Estimates, from a fitted model

# ML-estimated a lattice parameter [angstroms]; ML-estimated melting point [kelvins]; ML-estimated bulk modulus [GPa]; ML-estimated thermal conductivity [W/(m K)]
EuCuPO (space group R-3m, no. 166), 3.893, 1496, 86, 2.8
BaTi2 (space group I4/mmm, no. 139), 4.759, 1198, 31.3, 5.0
Sr11Ti9.98Ir0.02O31 (space group I4/mmm), 3.925, 2274, 170, 9
Nb7Ge (space group P4/mmm, no. 123), 5.010, 2068, 177, 11
CeCoSb2 (space group P4/nmm), 4.283, 1605, 81, 12
LaHoCr2O8 (space group I4_1/amd, no. 141), 7.20, 1809, 123, 3.2
MnInGe4 (space group F-43m, no. 216), 7.29, 840, 74, 7.0
Mg4H7Tl6 (space group Im-3m, no. 229), 5.322, 605, 30.8, 27
CeZr0.1Ti0.9Cu11 (space group I4/mmm, no. 139), 7.93, 1212, 121, 24
ZrSi2Cu2 (space group I4/mmm, no. 139), 3.725, 1663, 139, 25
KO6SbTi2 (space group Pm-3m), 4.973, 1419, 100, 2.2
Ba2NdMg0.5NbCu1.5O8 (space group P4/mmm, no. 123), 4.110, 1838, 120, 2.3
Mn0.37Fe0.63NiGe (space group P6_3/mmc, no. 194), 4.028, 1207, 146, 9
VNbSb (space group P-62m), 6.52, 1787, 135, 6.4
LiSi6Pd6 (space group P6/mmm, no. 191), 7.15, 1332, 150, 25
ScTe3Ge (space group R-3, no. 148), 7.13, 1134, 32.5, 1.6
lanthanum iron garnet (La3Fe5O12), 12.29, 1810, 143, 4.7
BiTi (space group Im-3m, no. 229), 4.567, 1419, 74, 4.6
HoGa8Pd3 (space group R-3m, no. 166), 7.77, 1066, 107, 22
Ba2CaTaO6 (space group Fm-3m, no. 225), 7.90, 2699, 130, 2.8
RbInTe2 (space group R-3m, no. 166), 8.08, 1018, 18.3, 0.9
YMn2.98Ca0.01Zn15.24Te3.77 (space group Fd-3m, no. 227), 11.14, 1126, 67, 5.7
AuBi (space group Fm-3m), 4.822, 710, 74, 33
Pr4Fe16S33 (space group I-43d, no. 220), 8.88, 1397, 66, 2.8
Ba2CCl2O3 (space group P4/mbm, no. 127), 7.18, 1244, 40.0, 1.6
MgSe2 (space group I4/mcm, no. 140), 6.74, 1200, 57, 2.7
Lu2Mg2GeO7 (space group P-421m), 7.37, 2027, 157, 3.3
TaBr3 (space group Fd-3m, no. 227), 8.59, 911, 22.2, 1.4
NaCuFeF6 (space group P42/mnm), 5.565, 1018, 52, 2.8
Ni0.95Pt0.05 (space group P63/mmc), 3.686, 1684, 194, 110
PtIF (space group P4/nmm, no. 129), 4.301, 799, 33.1, 3.0
Mg0.2Cd0.8Fe2O4 (space group Fd-3m, no. 227), 8.49, 1608, 169, 6.0